Formula, Symmetry, Method, Result
BeO, Fm-3m, ML-r²SCAN, electronic dielectric permittivity ε_el (r2SCAN meta-GGA) 3.16
TlNa5F8, C2/m, ML-HSE06, high-frequency relative permittivity 1.96
CaGa2S4, Cccm, ML-HSE06, high-frequency relative permittivity 5.02
CoY7Br12, R-3, ML-HSE06, high-frequency relative permittivity 6.11
CuLaSrTe2Se, Cmcm, ML-HSE06, high-frequency relative permittivity 7.36
LiCoF4, P21/c, ML-HSE06, high-frequency relative permittivity 2.56
MnCd2Se3, Imm2, ML-r²SCAN, electronic dielectric permittivity ε_el (r2SCAN meta-GGA) 6.19
Sc3SbSe6, P3m1, ML-HSE06, high-frequency relative permittivity 9.2
Cs2NiS2, Ibam, ML-HSE06, high-frequency relative permittivity 4.19
WMgSr2N4, Pmn21, ML-r²SCAN, high-frequency relative permittivity 4.76
VNi8Zn7O16, R-3m, ML-r2SCAN+U and HSE06, high-frequency relative permittivity 4.79
CrCaSeO6, I4mm, ML-r2SCAN and HSE06, high-frequency relative permittivity 3.98
Sr6Gd2Ta3SbO18, P-1, ML-r²SCAN, high-frequency relative permittivity 4.42
K2SrSiSe4, I222, ML-r²SCAN, electronic dielectric permittivity ε_el (r2SCAN meta-GGA) 4.28
Mo3Mn2O8, Cmc21, ML-HSE06, high-frequency relative permittivity 5.94
FeSm2BaS5, I4/mcm, ML-r²SCAN, high-frequency relative permittivity 9.1